Estimated by a model fitted to DFT

{"formula": "ferroelectric orthorhombic HfO2", "case": "complex of Lu substituting for Hf and a N_O substitution", "xc": "ML-estimated HSE06", "remark": "shallow levels aren't counted", "+4/+2 ionization level above the VBM [eV]": 1.19}